At the ML-r²SCAN level, Ho18Zn6Fe4Ni14Sn3 in Immm shows a single-crystal elastic constant C66 of 45.9 GPa. At the ML-r²SCAN level, Mo1 Zn3 in Amm2 shows a single-crystal elastic constant C66 of 74.2 GPa. At the ML-r²SCAN level, Fr3 O2 Sr7 in Cmmm shows a single-crystal elastic constant C66 of 7.5 GPa. At the ML-r²SCAN level, Ag3 Fe4 La2 Zn1 in P-4m2 shows a single-crystal elastic constant C66 of 22.0 GPa. According to ML-r²SCAN+rVV10, CrH16C8O2Br2 in P-1 has a single-crystal elastic constant C66 of 9.3 GPa. According to ML-r²SCAN, Al4 La2 Pd2 Rh1 in I4/mmm has a single-crystal elastic constant C66 of 34.6 GPa. At the ML-r²SCAN level, CsB21H18 in C2 shows a single-crystal elastic constant C66 of 5.0 GPa. According to ML-r²SCAN+rVV10, C10H22O4SeMo2 in P-1 has a single-crystal elastic constant C66 of 6.5 GPa. At the ML-r²SCAN level, Be1 H4 O4 P1 Ta1 in Pna2_1 shows a single-crystal elastic constant C66 of 28.4 GPa. At the ML-r²SCAN+rVV10 level, Ba2 Te4 Zr1 in P2_1/m shows a single-crystal elastic constant C66 of 8.1 GPa. According to ML-r²SCAN+rVV10, Ca3 Ga6 Ge3 Hg1 Mg3 Te22 in Cmcm has a single-crystal elastic constant C66 of 14.1 GPa. According to ML-r²SCAN, Ag1 Os1 Pt2 in I4/mmm has a single-crystal elastic constant C66 of 124.7 GPa.